These calculated values have been blurred a little, so none is exact

Crystal	Space group	Case	Functional	Remark	Result
HfO2	P21/c	Ca atom at an interstitial site in charge state +2, monoclinic	approximate HSE06	-	rate-limiting migration barrier (within the (-1 0 2) plane) 2.59 eV
alpha-Al2O3	-	Ga on Al's site next to Ge on Al's site	approximate HSE06	some electrons of Ga_Al–Ge_Al(-3) may be the host's own; some electrons of Ga_Al(-2) may be the host's own	binding energy associated with Ga_Al(-2) + Ge_Al(-1) → Ga_Al–Ge_Al(-3) -0.28 eV
4H-SiC	-	B on the Si site paired with substitutional Mg on the Si sublattice	approximate HSE06	B_Si–Mg_Si can rearrange into a lower defect	transition level below conduction band (-2/-3) 1.24 eV
monoclinic ZrO2	-	La in place of one Zr atom next to a Mg atom occupying a Zr site	approximate HSE06	the host may rearrange around La_Zr–Mg_Zr(-1)	position of the -1/-3 level above the VBM 1.72 eV
α-quartz SiO2	-	N on the O site beside As substituting for Si	approximate HSE06	the host may rearrange around As_Si–N_O(-2)	binding energy (positive if they attract) (As_Si(-1) + N_O(-1) → As_Si–N_O(-2)) -0.29 eV
HfZrO4	Pc	1NN complex of the C_O substitutional defect with a single C atom replacing O, an ordered alloy	approximate HSE06	a level of C_O–C_O may be missing	pair binding energy at total charge -4 -0.95 eV